# Approximate values from a learned model for known or invented materials

InBiO4 in C2/c, Bi on In's site by ML-DD-RSH-CAM (remark: further charges may be stable) → ε(1+/0) − E_v 1.61 eV
AlCTaZr in P63mc by ML-r²SCAN → plasma frequency 3.78 eV
Pt (platinum), Mn in dilute solid solution by ML-r²SCAN → ΔH_sol (elemental solute reference) -2.15 eV
Na3PS4 (sodium tetrathiophosphate) in Pmn21, (010) facet by ML-r²SCAN → surface energy γ 0.22 J/m²